# Estimates from a network trained on simulations for possibly hypothetical materials

ML-r2SCAN+rVV10 run on amorphous Zr0.76Si0.24O1.263N0.491 (remark: a learned potential made the glass) finished: Young's modulus E = 136 GPa
ML-DFT-r2SCAN run on La3Nb2P6 (P-3m1) finished: shear modulus = 46.7 GPa